Output of a DFT surrogate for materials that may not exist (not first-principles results).

Crystal	Space group	System	Method	Remark	Result
Ba3Ga2O5ClF (100)	#107	-	ML-r²SCAN	-	γ_surf 0.9 J m-2
LiZnTlGeP4	P3m1	Tl vacancy	ML-HSE	further charges may be stable	(0/-) acceptor level above the valence band 0.0 eV
BaHg2Se2O	#2	oxygen-on-mercury antisite defect, growth conditions giving the lowest defect formation energy	ML-r2SCAN+rVV10 with HSE06 band edges	further charges may be stable	defect formation energy at mid-gap 1.8 eV
amorphous Si0.59Hf0.31B0.1O1.95	-	-	ML-r2SCAN with HSE06's shift	a learned potential made the glass; this method failed a lab check	estimated optical band gap E_g from the Tauc plot 6.2 eV
BiP3O9	#2	-	ML-r²SCAN	-	electron band mass 1.9 m₀
Li5NiN2	#191	-	ML-r²SCAN	-	average linear thermal expansion coefficient at room temperature 21 ppm/°C
Pd3GeO8	#3	-	ML-r²SCAN	-	shear modulus μ 99 GPa
amorphous As26Si3Te71	-	-	ML-r2SCAN with HSE06's shift	a learned potential made the glass; this method failed a lab check	estimated optical band gap E_g from the Tauc plot 0.7 eV
CaB2C6	#63	-	ML-r²SCAN	-	bulk modulus B 137 GPa
Zr7Nb3VIn	I4/mmm	(211) surface	ML-r²SCAN	-	WF 3.6 eV
ScSiTeSe2	#2	-	ML-r2SCAN+rVV10	-	hole eff. mass 0.9 m₀
amorphous La0.51Sr0.36Si0.13O1.385	-	-	ML-r²SCAN	a learned potential made the glass	ΔE_form -3.3 eV per atom
amorphous Lu2O3	-	-	ML-r2SCAN with HSE06's shift	a learned potential made the glass; this method failed a lab check	estimated optical band gap E_g from the Tauc plot 4.9 eV
Ag(111)–single-layer PtSe2 interface	-	-	ML-r2SCAN+rVV10	-	unrelaxed interfacial cleavage energy 0.9 J m-2
stack with a mixed oxide of actinium (50%) and cerium (50%) between amorphous SiO2 and amorphous HfO2	-	-	ML-r²SCAN	a learned potential made the glass; this method failed a lab check; the HfO2 is largely crystalline	V_th shift -0.54 V
Mg4Ni3Ge8Rh9	#38	-	ML-r²SCAN	-	bulk modulus B 159 GPa